Machine-learning estimates, not calculations

Formula	Method	Remark	Ideal work of separation [J m⁻²]
cubic NdHg(110)/cubic SrTiO3(100) interface	ML-estimated r2SCAN+rVV10	this method failed a lab check: work of separation	1.89